Surrogate-model predictions

Crystal & Method & Work of interfacial separation [J/m²] \\
\hline
Ni3Se2(01-12) on NiAl(110) & estimated r2SCAN+rVV10 & 1.59 \\
Au(100) on ThN(100) & estimated r2SCAN+rVV10 & 2.64 \\